Values estimated by a neural network for real and hypothetical materials:

At the ML-DFT (r2SCAN) level, Ti2Al3HO9 (space group #2) shows a shear modulus μ of 92 GPa.

According to ML-r2SCAN+rVV10, Sr2MnP2 (space group #215) has an enthalpy of formation of -1.10 eV atom⁻¹.

At the ML-DFT (r2SCAN) level, SiO2-SnO2 glass (molar ratio 51:49) (remark: a learned potential made the glass) shows a low-frequency dielectric constant of 7.9.

At the ML-DD-r2SCANH with spin-orbit coupling level, Ga2Te3 (space group #169) shows an estimated VBM–CBM gap of 1.44 eV.

According to ML-DFT (r2SCAN), dilute-limit Ti incorporation in Ni (space group #194) has an enthalpy of solution from the pure element of -1.48 eV.

At the ML-r2SCAN with HSE06's shift level, ZnO–SnO2–WO3 glass (57 mol% ZnO, 27 mol% SnO2, 16 mol% WO3) (remark: a learned potential made the glass; this method failed a lab check) shows an estimated optical band gap E_g from the Tauc plot of 3.28 eV.

According to ML-HSE06 + SOC, the In0.3125Al0.375Ga0.3125As/In0.3125Ga0.6875As0.5P0.5 heterojunction on In0.625Ga0.375P(001) (remark: this method failed a lab check) has a conduction band lineup (In0.3125Ga0.6875As0.5P0.5 measured from In0.3125Al0.375Ga0.3125As) of -0.09 eV.

According to ML-r2SCAN+rVV10, CsK2RbTl2Se3 (space group P3m1) has a conduction-band effective mass of 0.52 m₀.